{"formula": "STO (SrTiO3)", "sg": "Ima2", "xc": "ML-r²SCAN", "remark": "without LO-TO splitting", "highest phonon wavenumber at q = 0 (without LO–TO splitting) [cm⁻¹]": 762}